Surrogate-model predictions

* I4/mcm Pt₃Ge(101)/P6₂22 NbGe₂(0001) interface: surrogate r2SCAN+rVV10 work per unit area to separate the interface into two free surfaces 3.4 J/m2
* Cmcm ScSi(001) on Im-3m Ra(110): surrogate r2SCAN+rVV10 work per unit area to separate the interface into two free surfaces 1.16 J/m2
* P6₃/m Nb₃S₄(101̄0)/I4/mcm V₅Si₃(101) interface: surrogate r2SCAN+rVV10 work per unit area to separate the interface into two free surfaces 2.62 J/m2
* Im3̄m Cr(110)/Pm3̄m TiRe(110) interface: surrogate r2SCAN+rVV10 work per unit area to separate the interface into two free surfaces 5.23 J/m2
* Pm3̄m Mg₃NF₃(100)/R3̄m LiRhO₂(101̄4) interface: surrogate r2SCAN+rVV10 work per unit area to separate the interface into two free surfaces 2.5 J/m2
* P6₃mc ZnS(0001)A [4H polytype]/Fd3̄m Si(111) interface: surrogate r2SCAN+rVV10 work per unit area to separate the interface into two free surfaces 1.62 J/m2
* Fm3̄m HoS(100)/Pm3̄m TlCl(100) interface: surrogate r2SCAN+rVV10 (remark: this method failed a lab check: work of separation) work per unit area to separate the interface into two free surfaces 0.54 J/m2
* K(110)/bixbyite-structured Sc₂O₃(110) interface: surrogate r2SCAN+rVV10 (remark: this method failed a lab check: a work of adhesion's change between two substrates) reversible work per unit area to separate the interface into two free surfaces 0.58 J/m2
* Pt₃Sn(111)/rock salt-structured HfN(001) interface: surrogate r2SCAN+rVV10 (remark: this method has passed no lab check, and failed one on pairs that react) reversible work per unit area to separate the interface into two free surfaces 3.41 J/m2
* P4/mmm MnPt(001)/I4̄ ZnIn₂Te₄(001) interface: surrogate r2SCAN+rVV10 (remark: this method failed a lab check: work of separation) work per unit area to separate the interface into two free surfaces 1.82 J/m2
* P3̄m1 SrMg₂As₂(0001)/Fm3̄m BaF₂(110) interface: surrogate r2SCAN+rVV10 work per unit area to separate the interface into two free surfaces 0.69 J/m2
* Pm3̄m RbGeI₃(100)/C2/m Ga₂O₃(100) interface: surrogate r2SCAN+rVV10 work per unit area to separate the interface into two free surfaces 0.26 J/m2
* R3̄m LaCuO₂(011̄2)/R3̄m MgCN₂(011̄2) interface: surrogate r2SCAN+rVV10 work per unit area to separate the interface into two free surfaces 0.68 J/m2
* P-4m2 AlInAs2(100) [zincblende (110)] on Cmcm AgCuS(010): surrogate r2SCAN+rVV10 work per unit area to separate the interface into two free surfaces 0.92 J/m2
* P63/mmc AlTi4N3(0001) on P42/mnm CoGa3(111): surrogate r2SCAN+rVV10 work per unit area to separate the interface into two free surfaces 4.05 J/m2
* Pnnm PtGe₂(110)/P4/nmm PbClF(001) interface: surrogate r2SCAN+rVV10 (remark: this method failed a lab check: work of separation) work per unit area to separate the interface into two free surfaces 0.33 J/m2
* Pm3̄m NdZn(111)/Pm3̄m VIr₃(111) interface: surrogate r2SCAN+rVV10 work per unit area to separate the interface into two free surfaces 3.67 J/m2
* CuZn(110) on TiO2-ended BaTiO3(001) (cubic perovskite structure): surrogate r2SCAN+rVV10 (remark: this method failed a lab check: a work of adhesion's change between two substrates) reversible work per unit area to separate the interface into two free surfaces 1.1 J/m2
* Pm3̄m Sr₃SnO(100)/Pnma SrCaSi(001) interface: surrogate r2SCAN+rVV10 (remark: this method failed a lab check: work of separation) work per unit area to separate the interface into two free surfaces 1.04 J/m2
* P4/nmm InBi(001) on P63mc CdS(10-10): surrogate r2SCAN+rVV10 (remark: this method failed a lab check: work of separation) work per unit area to separate the interface into two free surfaces 0.33 J/m2
* P-3m1 Zr5Te6(10-10) on I41/amd YPO4(100): surrogate r2SCAN+rVV10 (remark: this method failed a lab check: work of separation) work per unit area to separate the interface into two free surfaces 0.53 J/m2
* P6₃/mmc PtSn(101̄0)/Pm3̄m HfIr₃(110) interface: surrogate r2SCAN+rVV10 work per unit area to separate the interface into two free surfaces 3.66 J/m2
* Pnma HfSi(001)/Fm3̄m BaF₂(111) interface: surrogate r2SCAN+rVV10 (remark: this method failed a lab check: work of separation) work per unit area to separate the interface into two free surfaces 1.06 J/m2
* P4132 Mo3Al2C(100) on P63mc CdS(11-20): surrogate r2SCAN+rVV10 (remark: this method failed a lab check: work of separation) work per unit area to separate the interface into two free surfaces 1.74 J/m2